Estimated by a model fitted to DFT

| compound | method | remark | work of separation W_sep [J/m²] |
|---|---|---|---|
| zinc blende-type BN(110) with a Ca(001) overlayer | ML-r²SCAN+rVV10 | this method failed its lab check | 1.42 |
| hexagonal Ru(10-11) covered by L12 NbIr₃(111) | ML-r²SCAN+rVV10 | - | 5.9 |
| defect chalcopyrite ZnIn₂Te₄(100) covered by chalcopyrite CuInTe₂(001) | ML-r²SCAN+rVV10 | - | 1.28 |
| cubic CdS(100) covered by hexagonal Be(0001) | ML-r²SCAN+rVV10 | this method failed a lab check: work of separation | 1.6 |
| P-3m1 Ge2Sb2Te5(0001) on Pnma GdScO3(110) | ML-r²SCAN+rVV10 | - | 0.36 |
| cubic Rb₂PtCl₆(110) covered by cubic Mo₃Si(110) | ML-r²SCAN+rVV10 | this method failed a lab check: work of separation | 1.93 |
| orthorhombic RuSb₂(010) covered by orthorhombic SrGa₂Te₄(010) | ML-r²SCAN+rVV10 | - | 0.43 |
| cubic V₃Sb(111) covered by cubic Sr₃SnO(100) | ML-r²SCAN+rVV10 | - | 1.94 |
| stannite Cu₂CdSnTe₄(001) covered by L12 ScRh₃(100) | ML-r²SCAN+rVV10 | this method failed a lab check: work of separation | 2.56 |
| orthorhombic LaRh(001) covered by fcc Al(100) | ML-r²SCAN+rVV10 | - | 2.69 |
| tetragonal HfO₂(100) covered by tetragonal BiOF(001) | ML-r²SCAN+rVV10 | - | 0.86 |
| cubic YSe(100) covered by cubic LaRu₂(100) | ML-r²SCAN+rVV10 | - | 1.79 |
| BiOCl(001) with a Ni(111) overlayer | ML-r²SCAN+rVV10 | this method failed a lab check: a work of adhesion's change between two substrates | 0.52 |
| I41/amd Sn(100) on R-3c Zr3O(11-23) | ML-r²SCAN+rVV10 | - | 2.76 |
| P63/mcm Mn5Ge3(10-10) on P-4m2 AlInP2(112) [zincblende (110)] | ML-r²SCAN+rVV10 | this method failed a lab check: work of separation | 1.34 |
| cubic SrO(100) covered by monoclinic As₂Se₃(010) | ML-r²SCAN+rVV10 | - | 0.4 |
| tetragonal MgF₂(100) covered by trigonal SrMg₂N₂(0001) | ML-r²SCAN+rVV10 | - | 0.62 |
| P63/mmc V2AlC(0001) on Pm-3m ThRh3(111) | ML-r²SCAN+rVV10 | - | 5.04 |
| P63/mmc Nb2GaC(10-10) on R-3m BaSiF6(11-20) | ML-r²SCAN+rVV10 | this method failed a lab check: work of separation | 0.34 |
| GaSe(0001) (P6₃/mmc) covered by trigonal IrGe₄(10-10) | ML-r²SCAN+rVV10 | this method failed a lab check: work of separation | 0.49 |
| orthorhombic SiSe₂(010) covered by cubic HoTe(100) | ML-r²SCAN+rVV10 | this method failed a lab check: work of separation | 0.62 |
| cation-ordered rock-salt Li₃NbO₄(110) covered by cubic Mo₃Si(110) | ML-r²SCAN+rVV10 | this method failed a lab check: work of separation | 1.63 |
| rhombohedral NaRhO₂(0001) covered by rhombohedral RbIO₃(11-20) | ML-r²SCAN+rVV10 | - | 0.82 |
| cubic Ar(110) covered by rhombohedral Ni₃C(11-23) | ML-r²SCAN+rVV10 | this method failed a lab check: work of separation | 0.2 |
| Pm-3m YbHg(100) on Pm-3m AuZn(100) | ML-r²SCAN+rVV10 | - | 2.98 |
| Co(0001) on SiC(11−20) (4H structure) | ML-r²SCAN+rVV10 | this method failed its lab check | 3.48 |
| tetragonal PaAs₂(001) covered by L12 HfIr₃(100) | ML-r²SCAN+rVV10 | - | 4.88 |
| rhombohedral CsICl₂(10-11) covered by cubic FeNi₃(100) | ML-r²SCAN+rVV10 | this method failed a lab check: work of separation | 1.91 |
| body-centered tetragonal In(110) covered by orthorhombic FeB(110) | ML-r²SCAN+rVV10 | - | 1.61 |
| tetragonal HgCdTe₂(001) [zincblende (100)] covered by tetragonal Ta₄N₅(001) | ML-r²SCAN+rVV10 | this method failed a lab check: work of separation | 1.05 |
| fcc Cu(100) covered by tetragonal Zr₃Te(100) | ML-r²SCAN+rVV10 | - | 2.71 |
| orthorhombic RuAs₂(101) covered by defect chalcopyrite ZnIn₂Te₄(100) | ML-r²SCAN+rVV10 | - | 1.03 |